Estimates, from a fitted model

# ML-estimated formation energy [eV/atom]
Gd2Pt3 | -1.07
Cd₃Te₂Br₂ | -0.72
Cd2C3 | 0.50
RhMo₂ | -0.06
V₁₀GdH₈O₂₆ | -2.21
Al₆Ca₄SeO₁₆ | -3.16
Bi₈Al₄Te₃O₁₅ | -1.78
Sr(HO)2 | -2.01
TlGaF₄ | -2.57
Ni₂SiH₂O₅ | -1.78
Co₃Si₂ | -0.44
manganese diantimonide | -0.13
KH₂ClO | -1.50
InLi₃ | -0.24
GaIn₂F₉ | -2.86
HgBF₄ (space group P3₁21) | -2.46
Ca₀.₉₆Pb₀.₀₄O | -3.20
Cu₂ZrO₄ | -2.07
Ir₂Na₃ | 0.11
KO8P3 | -2.44
TbTeF | -2.84
CsC₃ | 0.11
BPCl₂ | -0.74
BrF8KO4Ta2 | -2.52
Bi₇Na₃ | -0.23
Sr₁₀Ge₃ | -0.39
Y₃Cu₁₅P₂W | -0.28
FeBeF₅ | -2.92
Cu₀.₅₄₉Co₀.₀₆₁Sc₂.₂₆O₄ | -3.36
strontium bromate | -0.82
AlSi | 0.00
Pd₃Ge | -0.49